Cc Cu2SnS3(010) on R-3m NaLuS2(10-11); ML-r2SCAN+rVV10 (remark: this method failed a lab check); work of separation W_sep 0.62 J m-2
ZnTe(110) [F-43m] on a NaHoS2(10-14) [R-3m] substrate; ML-r2SCAN+rVV10 (remark: this method failed a lab check); work of separation W_sep 0.34 J m-2